Ba2AgIn in P2_1/c, monoclinic, (001)-oriented surface; ML-r2SCAN meta-GGA; surface energy: 0.44 J/m²
Rh3ZnC in Pm-3m, cubic, (110)-oriented surface; ML-r2SCAN meta-GGA; surface energy: 1.98 J/m²
Li2Ca5Tc3C10 in C2/m, (201) surface; ML-r2SCAN meta-GGA; surface energy: 1.03 J/m²
TaNiIrAl in I-4m2, tetragonal, (112)-oriented surface; ML-r2SCAN meta-GGA; surface energy: 2.19 J/m²
BaRu2H6 in P4_12_12, tetragonal, (001)-oriented surface; ML-r2SCAN meta-GGA; surface energy: 0.81 J/m²
Sr7Mg2As2Te6 in P-3m1, trigonal, (10-10)-oriented surface; ML-r2SCAN+rVV10; surface energy: 0.74 J/m²
Cl7Ca3 in P6_3mc, hexagonal, (0001)-oriented surface; ML-r2SCAN meta-GGA; surface energy: 0.16 J/m²
SrCa2LaNiBiNb2O12 in Cc, monoclinic, (010)-oriented surface; ML-r2SCAN meta-GGA; surface energy: 1.10 J/m²
Nd2AsS in P6_3/mmc, hexagonal, (10-13)-oriented surface; ML-r2SCAN meta-GGA; surface energy: 1.02 J/m²
Tl2SiS3 in P-1, triclinic, (011)-oriented surface; ML-r2SCAN+rVV10; surface energy: 0.24 J/m²
ScRu2Ni in Fm-3m, cubic, (210)-oriented surface; ML-r2SCAN meta-GGA; surface energy: 1.94 J/m²
Rb6MgGe2C in Pm, (010) surface; ML-r2SCAN meta-GGA; surface energy: 0.14 J/m²